Neural-network predictions for known or invented materials

ML-r2SCAN run on Ga3Ni4SbP4O20 (Fmm2, No. 42) finished: heat of formation = -1.94 eV atom⁻¹